Neural-network predictions for materials that may not exist.

Formula, Symmetry, Theory, Remark, Result
La₂Sb contact to c-BN (001), -, ML-r2SCAN with HSE06 band edges, this method failed a lab check, n-type barrier height 3.47 eV
non-crystalline Sr₂₃.₆Ta₁₃.₄La₂.₄O₆₀.₆, -, ML-r2SCAN+rVV10, a learned potential made the glass, formation energy E_f -3.26 eV atom⁻¹
SnAuCu₂P₇, P1̄, ML-DFT (r2SCAN), -, "Tr(κL)/3 of the isotopically pure material at 300 K (BTE, r2SCAN functional) 1.92 W/(m·K)"
In4P2O9, P-3c1, ML-r2SCAN+U and HSE06, -, static dielectric constant ε0 13.2